Rb₂LiCrH₆ (P-3m1, No. 164) was studied in ML-r²SCAN shifted to the HSE06 gap, where its birefringence in the long-wavelength limit equals 0.021.
LaCu₅ (F-43m, No. 216) was studied in ML-DFT (r2SCAN), where its reflectance at 550 nm equals 56 %.